{"formula": "KCu2RuBr8", "sg": "P-1, #2", "xc": "ML-r2SCAN meta-GGA", "electronic contribution to the dielectric constant from r2SCAN": 6.52}
{"formula": "monoclinic lanthanum orthophosphate", "xc": "ML-r2SCAN meta-GGA", "ε_inf": 3.33}
{"formula": "Cs3MgTiBr9", "sg": "P3m1", "xc": "ML-r2SCAN meta-GGA", "electronic contribution to the dielectric constant from r2SCAN": 3.47}
{"formula": "CuC6N2H4SCl", "sg": "Ima2, #46", "xc": "ML-HSE06 hybrid DFT", "ε_inf": 3.86}
{"formula": "sodium niobium oxide", "sg": "R-3c, #167", "xc": "ML-r2SCANh", "ε_inf": 4.92}
{"formula": "Ca4Mg3Br14", "sg": "Pm, #6", "xc": "ML-r2SCAN meta-GGA", "electronic contribution to the dielectric constant from r2SCAN": 3.09}
{"formula": "dimagnesium silicate", "sg": "I-42m, #121", "xc": "ML-HSE06 hybrid DFT", "ε_inf": 2.38}
{"formula": "2H-CuCoO2", "xc": "ML-r2SCAN meta-GGA", "ε_inf": 9.1}
{"formula": "ZrTi2SnO8", "sg": "P2, #3", "xc": "ML-r2SCANh", "ε_inf": 4.96}
{"formula": "Ra3CaTi2Ge2O12", "sg": "Fm-3m, #225", "xc": "ML-PBE0", "ε_inf": 4.72}
{"formula": "BaSr(SeO4)2", "sg": "C2/m, #12", "xc": "ML-HSE06 hybrid DFT", "ε_inf": 2.60}
{"formula": "Na6MnO4", "sg": "P6_3mc, #186", "xc": "ML-HSE06 hybrid DFT", "ε_inf": 2.95}